# Neural-network predictions for possibly hypothetical materials

When Mn₄ZnO₈ [C2] is calculated with ML-r2SCAN+U, the VB1–VB2 splitting in the spin channel of the VBM is 0.526 eV.